Estimated by a model fitted to DFT

{"compound": "I4/mmm Ca4Sb2O(001) on C2/m Y2Si2O7(110)", "method": "ML-r2SCAN+rVV10", "work of separation [J/m²]": 0.99}
{"compound": "monoclinic GdTaO4 (010) on an orthorhombic Cu2HgSiSe4 (010) substrate", "method": "ML-r2SCAN+rVV10", "work of separation [J/m²]": 0.28}
{"compound": "monoclinic NiPS3 (001) on a hexagonal K3Sb (0001) substrate", "method": "ML-r2SCAN+rVV10", "work of separation [J/m²]": 0.58}
{"compound": "monoclinic ZrS3 (001) on an orthorhombic CdP2 (100) substrate", "method": "ML-r2SCAN+rVV10", "work of separation [J/m²]": 0.39}
{"compound": "cubic AgSbF6 (110) on a rhombohedral RbLaSe2 (10-14) substrate", "method": "ML-r2SCAN+rVV10", "work of separation [J/m²]": 0.55}
{"compound": "P21/c Pb2O3(10-2) on P63/mmc Li3P(10-10)", "method": "ML-r2SCAN+rVV10", "work of separation [J/m²]": 1.19}
{"compound": "P63/mmc Ti3Al(0001) on Cmcm Zr3AlN(001)", "method": "ML-r2SCAN+rVV10", "work of separation [J/m²]": 3.36}
{"compound": "Pb (111) on a MgGa2O4 (001) substrate", "method": "ML-r2SCAN+rVV10", "remark": "this method failed a lab check: a work of adhesion's change between two substrates", "work of separation [J/m²]": 0.41}